# Values estimated by a neural network (not calculations)

When Sr6Ac8Pr4Bi9O6 [I4/mmm] is calculated with ML-r2SCAN+rVV10, the plasma frequency ωp is 2.17 eV. When AgCd2AlS4 [I-42m] is calculated with ML-r2SCAN+rVV10, the Tr(κL)/3 of the isotopically pure material at 300 K (BTE, r2SCAN functional) is 2.01 W/m·K. When Sr5Au5Ga2 [C2/m] is calculated with ML-DFT-r2SCAN, the plasma frequency ωp is 2.91 eV. When a Cl substitutional on O (Cl(O)) in magnesium molybdate [P2/c] (in the growth environment that most promotes this defect) is calculated with ML-r2SCAN with HSE06 band edges (remark: further charges may be stable), the formation energy for EF in the middle of the band gap is 0.82 eV.